tetragonal CuInS<sub>2</sub>(110)/kesterite Cu<sub>2</sub>ZnSnS<sub>4</sub>(001) interface, coincidence cell 2
functional: ML-r²SCAN+rVV10 with HSE06 band edges
valence offset (film less substrate): 0.06 eV

tetragonal SrMoO<sub>4</sub>(001)/cubic RuS<sub>2</sub>(100) interface
functional: ML-r²SCAN+rVV10 with HSE06 band edges
valence offset (film less substrate): -2.70 eV

Fm-3m K2Te(111) on Pnnm CaBr2(100)
functional: ML-r²SCAN+rVV10 with HSE06 band edges
valence offset (film less substrate): 4.27 eV

zinc-blende ZnTe(110)/orthorhombic ZnSiN<sub>2</sub>(010) interface
functional: ML-r²SCAN+rVV10 with HSE06 band edges
valence offset (film less substrate): 1.78 eV